Approximate values from a learned model for known or invented materials (not first-principles results).

[ML-DFT-HSE06] half-Heusler SnNiTh: ion-clamped dielectric constant = 23.4
[ML-DFT-r2SCAN] Al2Ga2MgO7 (P3c1): ion-clamped dielectric constant = 3.30
[ML-DFT-r2SCAN] Na12Ag36Po5Se2 (P-3), (0001) surface: surface formation energy = 0.22 J m-2
[ML-DFT-r2SCAN] amorphous Sn85Al15 oxynitride with 15% N (remark: a learned potential made the glass): static relative permittivity = 16.8
[ML-HSE06+SOC] InxGa1−xAs (x = 0.3125)/Ge heterojunction, (110) orientation, at the in-plane lattice constant of AlAs0.75P0.25 (remark: this method failed a lab check): ΔEv (first layer relative to the second layer) = -0.42 eV
[ML-DFT-r2SCAN] barium antimonate (BaSb2O6) (P-31m), V_O^{0} defect, μ_O at the O-rich limit: defect formation enthalpy ΔHf = 4.00 eV
[ML-r2SCAN with HSE06 band edges] RbTaP2O8 (P-3), V_Rb defect (remark: further charges may be stable): (-1/0) level relative to the valence band maximum = 1.46 eV
[ML-DFT-r2SCAN] Rh2Bi6Zr2Ba12O33 (Fm-3m), V_O^{0} defect, μ_O at the O-rich limit: defect formation enthalpy ΔHf = 1.44 eV
[ML-DFT-r2SCAN] Re3Hf gate on a-Al2O3 (remark: a learned potential made the glass): unrelaxed W_sep = 3.04 J m-2
[ML-DFT-r2SCAN] amorphous Se50Y24Al23Sc3 oxynitride with 40% N (remark: a learned potential made the glass): formation energy = -1.89 eV per atom
[ML-r2SCAN+rVV10] a-Se34Si33Te33 (remark: a learned potential made the glass): mass density = 3.83 g/cm³
[ML-r2SCAN+rVV10] barium sulfide (BaS) (Fm-3m), (100) face, from the bulk band edges: valence band maximum below the vacuum level = 4.61 eV
[ML-DFT-r2SCAN] SnZnAl14 (P4/mmm): predicted band gap = 0.00 eV
[ML-DFT-HSE06] calcium thiosilicate (Ca2SiS4) (P2_1): ion-clamped dielectric constant = 4.53
[ML-r2SCAN+U] NiGaO3 (Pna21): modulus of rigidity = 90 GPa
[ML-r2SCAN+rVV10] MoHf2O7 (P-1): B0 = 119 GPa
[an ML model of the study of a defect (r2SCAN, against HSE06's band edges)] AlSr2SbO5 (P2_1), H_i defect (remark: further charges may be stable): mid-gap defect formation energy in the most favourable chemical-potential limit = 0.96 eV
[ML-DFT-r2SCAN] Zn6NiZr2 (P-3m1): ΔHf = -0.26 eV per atom
[ML-DFT-r2SCAN] SnCu4U (Cmcm), U and Sn on each other's sites, charge: 0: antisite pair formation energy (nearby sites) = 1.49 eV
[ML-r2SCAN+rVV10] a-Sn0.88Ge0.09Al0.03O1.985 (remark: a learned potential made the glass): E-modulus = 124 GPa
[ML-r2SCAN+rVV10] Ni18GaMg6Li2B5 (Cmc2_1): B0 = 154 GPa
[ML-DFT-r2SCAN] ZrMgN2 (R-3m), (10-14) face: valence band maximum below the vacuum level = 4.20 eV
[ML-r2SCAN+rVV10] K3BSb2 (Immm), (012) face: surface formation energy = 0.27 J m-2
[ML-r2SCAN+rVV10 with HSE06 band edges] Pd2Si (10-10) [P-62m] on a Bi2Se3 (0001) [R-3m] substrate (remark: this method failed a lab check): n-type barrier height = -0.82 eV